Estimates for ideal, clean interfaces

Task: estimate the ML-r2SCAN+rVV10 result for tetragonal Ta2B(101) on cubic TaIr3(100).
Answer: ideal work of separation (W_sep) 5.65 J m-2

Task: estimate the ML-r2SCAN+rVV10 result for P4/mmm FePd(001) on P31c Si3N4(10-10) (remark: this method failed a lab check: work of separation).
Answer: ideal work of separation (W_sep) 3.7 J m-2

Q: What does ML-r2SCAN+rVV10 give for tetragonal LaCuOS(001) on orthorhombic Na3AgO2(001)?
A: The ideal work of separation (W_sep) is 1.75 J m-2.

Q: What does ML-r2SCAN+rVV10 give for Fm-3m Pt(111) on I-43m Li3NbO4(110) (remark: this method failed a lab check: work of separation)?
A: The ideal work of separation (W_sep) is 0.98 J m-2.